Compound & Symmetry & System & Method & Remark & Result \\
\hline
monoclinic Cd$_4$ZnBe$_3$S$_8$ & #8 & - & ML-r2SCAN & - & elastic constant (C12) 50 GPa \\
CeFeGe2 & P-1 & - & ML-r2SCAN & - & lowest plasma frequency 1.2 eV \\
IrCu2Au & C2 & - & ML-r2SCAN & - & elastic constant (C44) 72 GPa \\
orthorhombic Ti$_5$Ra$_6$OS$_{15}$ & #20 & - & ML-r²SCAN + SOC & - & conduction spin splitting 0 meV \\
tetragonal ScNiBa$_2$PO$_3$ (102) & #129 & - & ML-r2SCAN & - & tensile surface stress averaged over directions 0.7 N/m \\
orthorhombic ZnAgLiF$_4$ & #74 & - & ML-r²SCAN shifted to the HSE06 gap & - & Abbe number 57 \\
tetragonal GaMn$_7$As$_2$ & #123 & - & ML-r2SCAN & - & reflectance (450 nm) 45 % \\
monoclinic Al$_2$InSb$_3$ & #9 & - & ML-r²SCAN+rVV10 & - & vibrational free energy (50 K) 31 meV/atom \\
orthorhombic Mo$_5$V$_6$Ge & #71 & - & ML-r2SCAN & - & resistivity times mean free path 14 ×10⁻¹⁶ Ω m² \\
monoclinic Nd$_6$O$_7$F$_5$ & #5 & - & ML-r²SCAN+U shifted to the HSE06 gap & 4f levels left out & estimated onset above band gap 0.19 eV \\
monoclinic WPt$_2$Ni$_2$ & #12 & - & ML-r2SCAN & - & elastic constant (C66) 151 GPa \\
monoclinic NiC$_2$N$_2$H$_4$S$_4$ & #14 & - & ML-r²SCAN+rVV10 shifted to the HSE06 gap & - & direct absorption at 589 nm 0 per μm \\
orthorhombic SrMn$_2$Co$_2$BPt & #38 & - & ML-r2SCAN & - & largest atomic moment 3.7 μB \\
CaGeSb2 & I-42d & Be on Ca's site, in the growth that favours it most & ML-r²SCAN with HSE06 band edges & further charges may be stable & formation energy with Fermi level at valence band top (charge -1) 1.6 eV \\
tetragonal NiK$_2$P$_4$O$_{12}$ & #82 & - & ML-r2SCAN & - & size of hydrostatic d 0.2 pC/N \\
tetragonal PtRh$_6$Ni & #123 & - & ML-r2SCAN & - & spin polarisation at Fermi level -8 % \\